## SrGeO₃/PbSn₀.₅Ti₀.₅O₃ heterostructure (substrate: SrTiO₃(001))
an ML model of a dielectric-dependent hybrid with spin–orbit coupling results
remark: this method failed a lab check
conduction-band edge of PbSn₀.₅Ti₀.₅O₃ above that of SrGeO₃: 1.8 eV

## β-Al₀.₂₅In₀.₂₅Ga₁.₅O₃/β-Al₀.₅Ga₁.₅O₃ heterostructure (substrate: β-Al₀.₇₅Ga₁.₂₅O₃(−201))
an ML model of a dielectric-dependent hybrid with spin–orbit coupling results
remark: this method failed a lab check
conduction-band edge of β-Al₀.₅Ga₁.₅O₃ above that of β-Al₀.₂₅In₀.₂₅Ga₁.₅O₃: 0.3 eV

## BiSc₀.₅Lu₀.₅O₃/SrHf₀.₇₅Ti₀.₂₅O₃ heterostructure (substrate: Sr₀.₅Ca₀.₅ZrO₃(001))
an ML model of a dielectric-dependent hybrid with spin–orbit coupling results
remark: this method failed a lab check
conduction-band edge of SrHf₀.₇₅Ti₀.₂₅O₃ above that of BiSc₀.₅Lu₀.₅O₃: 0.2 eV

## β-Al₀.₅In₀.₂₅Ga₁.₂₅O₃/β-LuY₀.₂₅Sc₀.₇₅O₃ heterostructure (substrate: β-Al₀.₂₅In₀.₂₅Ga₁.₅O₃(010))
an ML model of a dielectric-dependent hybrid with spin–orbit coupling results
remark: this method failed a lab check
conduction-band edge of β-LuY₀.₂₅Sc₀.₇₅O₃ above that of β-Al₀.₅In₀.₂₅Ga₁.₂₅O₃: 1.8 eV

## Ba₀.₅Pb₀.₅ZrO₃/PbHfO₃ heterostructure (substrate: KNbO₃(001))
an ML model of a dielectric-dependent hybrid with spin–orbit coupling results
remark: this method failed a lab check
conduction-band edge of PbHfO₃ above that of Ba₀.₅Pb₀.₅ZrO₃: -0.9 eV

## SrTiO3/LaInO3 on BaHf0.25Ti0.75O3(001)
an ML model of a dielectric-dependent hybrid with spin–orbit coupling results
remark: this method failed a lab check
conduction-band edge of LaInO₃ above that of SrTiO₃: 1.4 eV

## LaScO3/K0.5Ag0.5Nb0.75Sb0.25O3 on PbHf0.75Ti0.25O3(001)
an ML model of a dielectric-dependent hybrid with spin–orbit coupling results
remark: this method failed a lab check
conduction-band edge of K₀.₅Ag₀.₅Nb₀.₇₅Sb₀.₂₅O₃ above that of LaScO₃: -3.1 eV

## SrSnO₃/BaZrO₃ heterostructure (substrate: LaYO₃(001))
an ML model of a dielectric-dependent hybrid with spin–orbit coupling results
remark: this method failed a lab check
conduction-band edge of BaZrO₃ above that of SrSnO₃: 1.7 eV

## LaScO₃/PbZrO₃ heterostructure (substrate: SrSnO₃(001))
an ML model of a dielectric-dependent hybrid with spin–orbit coupling results
remark: this method failed a lab check
conduction-band edge of PbZrO₃ above that of LaScO₃: -2.0 eV

## β-Al₀.₂₅In₀.₅Ga₁.₂₅O₃/β-Al₀.₇₅In₀.₅Ga₀.₇₅O₃ heterostructure (substrate: β-Al₀.₇₅In₀.₂₅GaO₃(001))
an ML model of a dielectric-dependent hybrid with spin–orbit coupling results
remark: this method failed a lab check
conduction-band edge of β-Al₀.₇₅In₀.₅Ga₀.₇₅O₃ above that of β-Al₀.₂₅In₀.₅Ga₁.₂₅O₃: 0.2 eV

## PbTiO₃/Ba₀.₅Sr₀.₅Sn₀.₇₅Ge₀.₂₅O₃ heterostructure (substrate: BiGa₀.₇₅In₀.₂₅O₃(001))
an ML model of a dielectric-dependent hybrid with spin–orbit coupling results
remark: this method failed a lab check
conduction-band edge of Ba₀.₅Sr₀.₅Sn₀.₇₅Ge₀.₂₅O₃ above that of PbTiO₃: -0.5 eV

## SrSn₀.₅Ti₀.₅O₃/BiAlO₃ heterostructure (substrate: PbTiO₃(001))
an ML model of a dielectric-dependent hybrid with spin–orbit coupling results
remark: this method failed a lab check
conduction-band edge of BiAlO₃ above that of SrSn₀.₅Ti₀.₅O₃: -1.5 eV

## AgTaO₃/BiLuO₃ heterostructure (substrate: K₀.₅Na₀.₅TaO₃(001))
an ML model of a dielectric-dependent hybrid with spin–orbit coupling results
remark: this method failed a lab check
conduction-band edge of BiLuO₃ above that of AgTaO₃: 0.9 eV

## Ba0.5Pb0.5ZrO3/Ba0.5Sr0.5Hf0.75Ge0.25O3 on BaSnO3(001)
an ML model of a dielectric-dependent hybrid with spin–orbit coupling results
remark: this method failed a lab check
conduction-band edge of Ba₀.₅Sr₀.₅Hf₀.₇₅Ge₀.₂₅O₃ above that of Ba₀.₅Pb₀.₅ZrO₃: 1.0 eV

## KTa₀.₅Nb₀.₅O₃/NaSbO₃ heterostructure (substrate: SrTiO₃(001))
an ML model of a dielectric-dependent hybrid with spin–orbit coupling results
remark: this method failed a lab check
conduction-band edge of NaSbO₃ above that of KTa₀.₅Nb₀.₅O₃: -0.7 eV

## β-Al₀.₇₅Ga₁.₂₅O₃/β-AlGaO₃ heterostructure (substrate: β-Ga₂O₃(010))
an ML model of a dielectric-dependent hybrid with spin–orbit coupling results
remark: this method failed a lab check
conduction-band edge of β-AlGaO₃ above that of β-Al₀.₇₅Ga₁.₂₅O₃: 0.3 eV